A fitted model's guesses for known or invented materials (not calculations).

With ML-r2SCAN, we obtain for an YNi6Pt6(112) slab (C2/m) a work function φ of 4.7 eV.